## tetragonal Nb$_2$ScTi in P4/mmm, tetragonal
ML-r2SCAN meta-GGA results
E$_f$: 0.1 eV atom⁻¹

## amorphous La$_{0.6}$Ta$_{0.4}$O$_{1.9}$ deposited on GaN
ML-r2SCAN with hybrid band edges results
remark: a learned potential made the glass; this method failed a lab check
electron tunneling barrier: 1.8 eV

## interface of MgS$_{0.125}$Se$_{0.0625}$Te$_{0.8125}$ with Hg$_{0.6875}$Cd$_{0.125}$Mg$_{0.1875}$Te, pseudomorphic on MgTe(001)
ML-HSE06 + spin-orbit coupling results
remark: this method failed a lab check
conduction band offset E$_c$(Hg$_{0.6875}$Cd$_{0.125}$Mg$_{0.1875}$Te) − E$_c$(MgS$_{0.125}$Se$_{0.0625}$Te$_{0.8125}$): -1.4 eV

## MgBe$_2$N$_2$ (0001) (P$\bar{3}$m1) covered by BaWO$_4$ (001) (I4$_1$/a)
ML-r2SCAN+rVV10 with HSE06 band edges results
valence band offset E$_v$(BaWO$_4$) − E$_v$(MgBe$_2$N$_2$): -3.6 eV

## hexagonal AlLa$_3$NiS$_7$ in P6$_3$, hexagonal
ML-r2SCAN and HSE06 results
static relative permittivity: 16

## hexagonal platinum in P6$_3$/mmc, hexagonal, La as a dilute alloying solute
ML-r2SCAN meta-GGA results
dissolution energy from the elemental solute: -2.6 eV

## amorphous Si$_{0.9}$B$_{0.1}$O$_{1.95}$ deposited on single-layer MoS$_2$
ML-r2SCAN with hybrid band edges results
remark: a learned potential made the glass; this method failed a lab check
electron tunneling barrier: 3.3 eV

## orthorhombic As$_2$CdKTi in Pbcm, orthorhombic
ML-r2SCAN meta-GGA results
predicted VBM–CBM gap: 0.0 eV